These calculated values have been blurred a little, so none is exact

compound & system & method & remark & result \\
\hline
Hf0.5Zr0.5O2 in hafnia's polar orthorhombic form, with Hf and Zr in alternate (001) planes & 1NN complex of La substituting for Zr with the O vacancy & approximate HSE06 & - & +1/0 thermodynamic level below the CBM 1.82 eV \\
baddeleyite (ZrO2) & C_O-F_i complex & approximate HSE06 & C_O–F_i(+2) can rearrange into a lower defect; C_O–F_i(0) can rearrange into a lower defect; the host may rearrange around C_O–F_i(0); C_O–F_i can rearrange into a lower defect & energy of the +2/0 transition below the conduction band bottom 2 eV \\